Within ML-r²SCAN on a learned potential's paths, migration of the Pt interstitial in rhombohedral Sc2Pt3La2 in R3m (path: the easiest) is found to have a migration barrier of 0.9 eV. Within ML-r²SCAN+rVV10 on a learned potential's paths, migration of the Te interstitial in cubic ordered Hg0.25Zn0.75Te in P-43m (path: the easiest) is found to have a migration barrier of 0.2 eV. V_O migration in monoclinic Ca3TcO5 in P2/m (path: the easiest) was studied in ML-r²SCAN on a learned potential's paths, where its migration barrier equals 1.2 eV. V_Ba migration in triclinic BaBeTh2N4 in P1 (ion charge: 3, path: the easiest) was studied in ML-HSE06 on a learned potential's paths, where its migration barrier equals 1.4 eV. V_Ge migration in trigonal GeBi4Te7 in P-3m1 (ion charge: 2, path: the easiest) was studied in ML-r²SCAN+rVV10 on a learned potential's paths, where its migration barrier equals 1.7 eV. Within ML-HSE06 on a learned potential's paths, v_Cs migration in triclinic Cs2TaVN4 in P-1 (ion charge: 3, path: the easiest) is found to have a migration barrier of 0.7 eV. Within ML-HSE06 on a learned potential's paths, migration of the Cd interstitial in rhombohedral BeCd2O3 in R-3m (ion charge: 2, path: the easiest) is found to have a migration barrier of 0.3 eV. Within ML-r²SCAN+rVV10 on a learned potential's paths, V_In migration in cubic InP (indium(III) phosphide) in F-43m (ion charge: 3, path: the easiest) is found to have a migration barrier of 1.6 eV. Within ML-r²SCAN on a learned potential's paths, V_C migration in monoclinic C12H18CdN2O6 in P21/m (ion charge: 3, path: the easiest) is found to have a migration barrier of 1.1 eV. Within ML-r²SCAN+U on a learned potential's paths, V_Mg migration in monoclinic MgFe3O4 in P2/m (ion charge: 3, path: the easiest) is found to have a migration barrier of 1.5 eV. V_Ca migration in monoclinic Ca4UTe2O11 in P21/c (ion charge: 2, path: the easiest) was studied in ML-r²SCAN on a learned potential's paths, where its migration barrier equals 1.4 eV. V_Ta migration in cubic Ta3Mo in Pm-3n (path: the easiest) was studied in ML-r²SCAN on a learned potential's paths, where its migration barrier equals 0.7 eV.